Machine-learning estimates, not calculations

Calculations on Ti substituting Si and migrating via a Si vacancy in the -1 charge state in SiC (3C) with ML-estimated r2SCAN yield a hopping barrier for long-range diffusion of 4.14 eV.

With ML-estimated HSE06, we obtain for Mg replacing a Hf atom next to substitutional Te on the O sublattice in monoclinic HfO2 [P21/c] a neutral binding energy of 3.95 eV.

With surrogate HSE06, we obtain for Pd on the Si site next to a Cu interstitial in c-Si a stabilization energy of the pair in Pd_Si(-1) + Cu_i(0) → Pd_Si–Cu_i(-1) of 1.05 eV.

With ML-HSE06, we obtain for silicon substituting for nitrogen beside gallium replacing a silicon atom in β-Si3N4 [P63/m] (remark: shallow levels aren't counted) a ε(+2/+1) measured down from the conduction band edge of 4.34 eV.

With estimated HSE06, we obtain for C replacing an O atom paired with an extra, interstitial O atom in β-Ga2O3 (remark: shallow levels aren't counted) a E(+4/+2) − E_VBM of 1.8 eV.

With estimated HSE06, we obtain for a nearest-neighbor pair of a Ni_i interstitial and Na on the Ga site in wurtzite GaN a binding energy (positive if they attract) (Na_Ga(-2) + Ni_i(0) → Na_Ga–Ni_i(-2)) of 0.69 eV.

Calculations on Be at an Al site paired with a W atom occupying an Al site in wurtzite AlN [P63mc] with surrogate HSE06 (remark: shallow levels aren't counted) yield a charge transition level (0/-1) below the conduction band minimum of 1.19 eV.

Calculations on Al on In's site next to P on O's site in bixbyite In2O3 with surrogate HSE06 (remark: shallow levels aren't counted) yield a ε(+5/+3) referenced to the valence band edge of 1.39 eV.

With ML-predicted HSE06, we obtain for substitutional Ta on the Zr site and Cu occupying one Zr site side by side in monoclinic ZrO2 a binding energy for Cu_Zr(-2) + Ta_Zr(+1) → Cu_Zr–Ta_Zr(-1) of 0.6 eV.

With surrogate r2SCAN, we obtain for Au_int(+1) in Ge (diamond-cubic) an activation energy for migration of 0.19 eV.

With ML-estimated HSE06, we obtain for substitutional silver on the silicon sublattice paired with zirconium substituting for silicon in α-quartz SiO2 [P3221] a binding energy evaluated at the valence band's top of 0.69 eV.

Calculations on the Nb_Ga-V_Ga pair in InGaZnO4 [P2/m] (an ordered alloy) with surrogate HSE06 (remark: shallow levels aren't counted) yield a CBM-referenced depth of ε(+2/0) of 2.05 eV.

With ML-predicted HSE06, we obtain for a complex of substitutional niobium on the indium sublattice and zinc replacing a gallium atom in CuAu-I ordered InGaAs2 [P-4m2] (an ordered alloy) a binding energy (positive if they attract) (Nb_In(+2) + Zn_Ga(-1) → Nb_In–Zn_Ga(+1)) of 0.54 eV.